Q: What does ML-RPBE give for the (100) surface plane of praseodymium phosphide (PrP) [Fm3̄m, No. 225]?
A: The energy of hydrogen adsorption with the revised Perdew–Burke–Ernzerhof (RPBE) functional is 0.52 eV.